Q: What does ML-r²SCAN on a learned potential's paths give for Ni_{i} migration in L12 Ni3Cu (path: the easiest)?
A: The migration barrier is 0.2 eV.

Q: What does ML-r²SCAN on a learned potential's paths give for Y_{i} migration in YAlN2 (space group Pna2_1, #33) (ion charge: 2, path: the easiest)?
A: The migration barrier is 1.1 eV.

Task: estimate the ML-r²SCAN+rVV10 on a learned potential's paths result for Hg migration by the vacancy mechanism in Hg8Te7Se (space group F-43m) (charge: 2, path: the easiest).
Answer: migration barrier 0.9 eV

Task: estimate the ML-HSE06 on a learned potential's paths result for La migration by the interstitial mechanism in La3ErO6 (space group Ia-3) (charge: 3, path: the easiest).
Answer: migration barrier 1.0 eV

Task: estimate the ML-r²SCAN on a learned potential's paths result for migration of the Ge vacancy in ordered TiGe0.75Si0.25 (space group P2_1/m, #11) (path: the easiest).
Answer: migration barrier 0.7 eV

Task: estimate the ML-r²SCAN on a learned potential's paths result for O migration by the vacancy mechanism in C3H9IN6O (space group P-1) (charge: -2, path: the easiest).
Answer: migration barrier 1.0 eV

Q: What does ML-HSE06 on a learned potential's paths give for migration of the Te vacancy in Mg3TeSe2 (space group P-3m1, #164) (ion charge: 2, path: the easiest)?
A: The migration barrier is 1.4 eV.

Q: What does ML-HSE06 on a learned potential's paths give for Se_{i} migration in ordered CdS0.875Se0.125 (space group F-43m, #216) (path: the easiest)?
A: The migration barrier is 0.5 eV.

Q: What does ML-r²SCAN on a learned potential's paths give for migration of the Se vacancy in Sc3AsSe2 (space group P-3m1, #164) (path: the easiest)?
A: The migration barrier is 2.3 eV.

Task: estimate the ML-HSE06 on a learned potential's paths result for Y migration by the vacancy mechanism in Y3GaN6 (space group Cmc21) (charge: 3, path: the easiest).
Answer: migration barrier 1.9 eV

Task: estimate the ML-HSE06 on a learned potential's paths result for migration of the O vacancy in ordered BaZr0.75Ti0.25O3 (space group I4mm, #107) (ion charge: -2, path: the easiest).
Answer: migration barrier 0.7 eV

Q: What does ML-r²SCAN on a learned potential's paths give for Ga_{i} migration in MgGa4 (space group Im-3m, #229) (path: the easiest)?
A: The migration barrier is 0.0 eV.

Q: What does ML-HSE06 on a learned potential's paths give for Gd migration by the vacancy mechanism in Rb2GdYO4 (space group P-3m1) (charge: 3, path: the easiest)?
A: The migration barrier is 2.6 eV.

Q: What does ML-r²SCAN+U on a learned potential's paths give for O_{i} migration in cubic strontium nickel molybdate (path: the easiest)?
A: The migration barrier is 1.0 eV.

Q: What does ML-HSE06 on a learned potential's paths give for Zn_{i} migration in ZnGaSbS (space group R3m, #160) (ion charge: 2, path: the easiest)?
A: The migration barrier is 0.4 eV.

Task: estimate the ML-r²SCAN+rVV10 on a learned potential's paths result for Zn_{i} migration in Zn4S3O (space group P-43m, #215) (ion charge: 2, path: the easiest).
Answer: migration barrier 0.6 eV

Q: What does ML-r²SCAN on a learned potential's paths give for migration of the Si vacancy in HfSiPd (space group P1, #1) (path: the easiest)?
A: The migration barrier is 1.3 eV.

Q: What does ML-r²SCAN+U on a learned potential's paths give for Sn migration by the vacancy mechanism in Ti3SnO8 (space group P2) (charge: 3, path: the easiest)?
A: The migration barrier is 2.6 eV.

Q: What does ML-r²SCAN on a learned potential's paths give for Y migration by the vacancy mechanism in Y8Ga2Pd2Se9 (space group Pc) (path: the easiest)?
A: The migration barrier is 1.7 eV.

Task: estimate the ML-r²SCAN on a learned potential's paths result for Ca migration by the interstitial mechanism in Ca2Fe7InP3 (space group I-4m2) (path: the easiest).
Answer: migration barrier 0.5 eV

Task: estimate the ML-HSE06 on a learned potential's paths result for migration of the La vacancy in La4C9 (space group R3c, #161) (ion charge: 2, path: the easiest).
Answer: migration barrier 1.4 eV

Q: What does ML-r²SCAN on a learned potential's paths give for Zn_{i} migration in zinc sulfide (space group P6_3mc, #186) (ion charge: 2, path: the easiest)?
A: The migration barrier is 0.6 eV.

Task: estimate the ML-HSE06 on a learned potential's paths result for migration of the Sr vacancy in SrCrTe4 (space group P2_1/c, #14) (ion charge: 2, path: the easiest).
Answer: migration barrier 1.1 eV

Task: estimate the ML-r²SCAN on a learned potential's paths result for Ra_{i} migration in RaHfSi3O9 (space group P-6c2, #188) (ion charge: 2, path: the easiest).
Answer: migration barrier 2.8 eV